Estimated by a model fitted to DFT

compound  functional  remark  work of separation [J/m²]
Pd16S7(110)/Ru2B3(10-10) junction  surrogate r²SCAN+rVV10  -  3.3
NdCd(110)/B13C2(01-15) junction  surrogate r²SCAN+rVV10  -  3.1
P-6m2 WN(0001) on P-3m1 Tm2O2S(0001)  surrogate r²SCAN+rVV10  this method failed a lab check: work of separation  2.7
P4/mmm NbIr(101) on C2/m In2Ge2O7(110)  surrogate r²SCAN+rVV10  this method failed a lab check: work of separation  2.4
RuO2(100)/RbTmS2(10-14) junction  surrogate r²SCAN+rVV10  this method failed a lab check: work of separation  1
P63mc CdSe(0001)B on P63/mmc BN(0001)  surrogate r²SCAN+rVV10  -  0.3
Pt2Ge(10-11)/Ag3Sn(001) junction  surrogate r²SCAN+rVV10  -  2.2
NbP(001)/SrSn(010) junction  surrogate r²SCAN+rVV10  -  1.7
P-3m1 Ta2C(0001) on I41/a SrMoO4(101)  surrogate r²SCAN+rVV10  this method failed a lab check: work of separation  1
Pm-3n W(110) on Pm-3m LaMg(100)  surrogate r²SCAN+rVV10  -  2.9
Pt2Si3(0001)/Nd2O3(01-11) junction  surrogate r²SCAN+rVV10  this method failed a lab check: work of separation  1.8
Ir3Ge7(100)/ZrH2(101) junction  surrogate r²SCAN+rVV10  -  2.3
LaZn5(10-10)/Ni2B(110) junction  surrogate r²SCAN+rVV10  -  3.8
Pm-3m CoAl(110) on P63/mmc Ru(0001)  surrogate r²SCAN+rVV10  -  4.6
PbF2(111)–Cu(001) interface  surrogate r²SCAN+rVV10  this method failed a lab check: a work of adhesion's change between two substrates  0.7
Mo2C(010)/NaInSe2(10-14) junction  surrogate r²SCAN+rVV10  this method failed a lab check: work of separation  1.8